Estimated by a model fitted to DFT

compound  method  remark  result
WSe2 (0001) (P63/mmc)/Ag2GeS3 (010) (Cmc21) stack  ML-r2SCAN+rVV10  -  work of separation (WoS) 0.32 J m-2
Fm-3m Au(100) on P3121 Se(10-10)  ML-r2SCAN+rVV10  this method failed a lab check: work of separation  work of separation (WoS) 0.88 J m-2
Sc2C (0001) (P-3m1)/LaZn (110) (Pm-3m) stack  ML-r2SCAN+rVV10  -  work of separation (WoS) 1.96 J m-2
Ca3Ti2O7 (110) (Cmc21)/AlN (11-20) (P63mc) stack  ML-r2SCAN+rVV10  -  work of separation (WoS) 2.17 J m-2
Im-3m W(111) on Fm-3m ScB12(111)  ML-r2SCAN+rVV10  -  work of separation (WoS) 5.61 J m-2
Pnnm RuSb2(110) on F-43m BN(110)  ML-r2SCAN+rVV10  -  work of separation (WoS) 0.51 J m-2
TiSi2 (111) (Fddd)/CaPtF6 (01-12) (R-3) stack  ML-r2SCAN+rVV10  this method failed a lab check: work of separation  work of separation (WoS) 0.85 J m-2
Fd-3m LaRh2(110) on F-43m GaSb(110)  ML-r2SCAN+rVV10  this method failed a lab check: work of separation  work of separation (WoS) 2.28 J m-2
ZnIn2Te4 (001) (I-4)/GeTe (110) (Fm-3m) stack  ML-r2SCAN+rVV10  -  work of separation (WoS) 0.57 J m-2
CuAu(101) on Ti2N(111) (anti-rutile structure)  ML-r2SCAN+rVV10  this method has passed no lab check, and failed one on pairs that react  interfacial cleavage energy 2.6 J m-2
Mn2Au (001) (I4/mmm)/KHgF3 (110) (Pm-3m) stack  ML-r2SCAN+rVV10  this method failed a lab check: work of separation  work of separation (WoS) 2.78 J m-2
Hf3Si2 (100) (P4/mbm)/NdZn (110) (Pm-3m) stack  ML-r2SCAN+rVV10  -  work of separation (WoS) 2.74 J m-2
TiSe2 (0001) (P-3m1)/Ir2Si (001) (Pnma) stack  ML-r2SCAN+rVV10  -  work of separation (WoS) 1.03 J m-2
Au (111)/ZnTiO3 (10−14) (ilmenite type) stack  ML-r2SCAN+rVV10  this method failed a lab check: a work of adhesion's change between two substrates  interfacial cleavage energy 0.73 J m-2
Fm-3m Co2FeSi(111) on R-3m Bi2Se3(0001)  ML-r2SCAN+rVV10  this method failed a lab check: work of separation  work of separation (WoS) 1.52 J m-2
MnPt (001) (P4/mmm)/PbBrF (001) (P4/nmm) stack  ML-r2SCAN+rVV10  this method failed a lab check: work of separation  work of separation (WoS) 0.74 J m-2
V (100) (Im-3m)/SrZn2P2 (0001) (P-3m1) stack  ML-r2SCAN+rVV10  this method failed a lab check: work of separation  work of separation (WoS) 2.81 J m-2
R-3m Bi(0001) on P-3m1 La2O2S(0001)  ML-r2SCAN+rVV10  this method failed a lab check: work of separation  work of separation (WoS) 0.36 J m-2
Au (111) (Fm-3m)/Cu3Sn (100) (Pmmn) stack  ML-r2SCAN+rVV10  -  work of separation (WoS) 2.46 J m-2
Fm-3m TbAs(100) on I4/mcm Zr2Si(001)  ML-r2SCAN+rVV10  -  work of separation (WoS) 2.56 J m-2
PtSn2 (110) (Fm-3m)/TaNi3 (001) (Pmmn) stack  ML-r2SCAN+rVV10  -  work of separation (WoS) 2.74 J m-2
YSi2 (001) (I41/amd)/SrN2O6 (100) (Pa-3) stack  ML-r2SCAN+rVV10  this method failed a lab check: work of separation  work of separation (WoS) 2.04 J m-2
Co2FeAl (100) (Fm-3m)/HfTe3 (001) (P21/m) stack  ML-r2SCAN+rVV10  -  work of separation (WoS) 2.14 J m-2
LaSn3 (100) (Pm-3m)/LaBi (100) (Fm-3m) stack  ML-r2SCAN+rVV10  -  work of separation (WoS) 1.35 J m-2